monoclinic ZrO2(11-1)/Cs2O(10-14) heterojunction, coincidence cell 2
functional: ML-r2SCAN+rVV10 with HSE06 band edges
valence band offset ΔE_v (positive if lower in Cs2O): -2.39 eV

Fm-3m CaSe(100) on P-4m2 InGaSb2(001) [zincblende (100)]
functional: ML-r2SCAN+rVV10 with HSE06 band edges
valence band offset ΔE_v (positive if lower in InGaSb2): -1.91 eV

hexagonal BN(0001)/monoclinic ZrO2(11-1) heterojunction
functional: ML-r2SCAN+rVV10 with HSE06 band edges
valence band offset ΔE_v (positive if lower in ZrO2): 1.39 eV

PrBr3(10-10)/XeF2(101) heterojunction
functional: ML-r2SCAN+rVV10 with HSE06 band edges
remark: 4f levels left out
valence band offset ΔE_v (positive if lower in XeF2): 1.35 eV

MgI2(0001)/rhombohedral Ga2O3(0001) heterojunction
functional: ML-r2SCAN+rVV10 with HSE06 band edges
valence band offset ΔE_v (positive if lower in Ga2O3): 0.50 eV

LiCl(100)/ZnSb2O6(100) heterojunction
functional: ML-r2SCAN+rVV10 with HSE06 band edges
valence band offset ΔE_v (positive if lower in ZnSb2O6): 1.03 eV

MgB4(101)/Ca3GeO(011) heterojunction, coincidence cell 4
functional: ML-r2SCAN+rVV10 with HSE06 band edges
valence band offset ΔE_v (positive if lower in Ca3GeO): 0.01 eV

Sr3BiN(100)/CaPtO3(110) heterojunction
functional: ML-r2SCAN+rVV10 with HSE06 band edges
valence band offset ΔE_v (positive if lower in CaPtO3): 1.23 eV

BaTe(100)/BaPtO3(100) [Pm-3m] heterojunction
functional: ML-r2SCAN+rVV10 with HSE06 band edges
valence band offset ΔE_v (positive if lower in BaPtO3): 1.11 eV

Bi2MgO6(110)/CuInSe2(110) heterojunction, coincidence cell 2
functional: ML-r2SCAN+rVV10 with HSE06 band edges
valence band offset ΔE_v (positive if lower in CuInSe2): -1.37 eV

SrF2(111)/CuGaS2(101) heterojunction, coincidence cell 2
functional: ML-r2SCAN+rVV10 with HSE06 band edges
valence band offset ΔE_v (positive if lower in CuGaS2): -4.53 eV

Fm-3m CaF2(110) on P-3m1 HfS2(0001)
functional: ML-r2SCAN+rVV10 with HSE06 band edges
valence band offset ΔE_v (positive if lower in HfS2): -1.96 eV